# Output of a DFT surrogate for real and hypothetical materials

an ML model of the study of a defect (r2SCAN+rVV10, against HSE06's band edges) run on orthorhombic Ga2 N4 Sr3 (Pnna, #52), point defect H_i (remark: further charges may be stable) finished: defect formation energy at mid-gap under the most favorable growth conditions = 0.5 eV